Within ML-r2SCAN meta-GGA, SnZn3Cu2Ni2 (R-3, No. 148) is found to have a compressional wave velocity of 4.61 km/s.

Ag4Ru5 (I4/mmm, No. 139) was studied in ML-r2SCAN meta-GGA, where its compressional wave velocity equals 4.94 km/s.

Within ML-r2SCAN+rVV10, Ac3LaAs4 (Cmmm, No. 65) is found to have a compressional wave velocity of 4.12 km/s.

Zn2Ir2RhMgY3 (Amm2, No. 38) was studied in ML-r2SCAN meta-GGA, where its compressional wave velocity equals 4.29 km/s.

Nb4YN6 (Cmcm, No. 63) was studied in ML-r2SCAN meta-GGA, where its compressional wave velocity equals 8.05 km/s.

RuZn3 (Pm-3m) was studied in ML-r2SCAN meta-GGA, where its compressional wave velocity equals 5.24 km/s.

Within ML-r2SCAN meta-GGA, BaAs4 (P-1, No. 2) is found to have a compressional wave velocity of 3.38 km/s.

Ga2NiSb3 (Imm2, No. 44) was studied in ML-r2SCAN+rVV10, where its compressional wave velocity equals 4.11 km/s.

SnRhLa (P-62m, No. 189) was studied in ML-r2SCAN meta-GGA, where its compressional wave velocity equals 4.07 km/s.

AlGaY2C (P4/mmm, No. 123) was studied in ML-r2SCAN meta-GGA, where its compressional wave velocity equals 6.16 km/s.

Within ML-r2SCAN meta-GGA, SnRu2LaGe (P4/nmm, No. 129) is found to have a compressional wave velocity of 4.62 km/s.

Within ML-r2SCAN meta-GGA, IrNi4Cu2CoSr (P312, No. 149) is found to have a compressional wave velocity of 4.68 km/s.